1. Bi4Ti3O12 (Pc), Nb on Ti's site: ML-hybrid DFT (HSE06) (remark: further charges may be stable) transition level ε(0/−1) measured down from the CBM 0.14 eV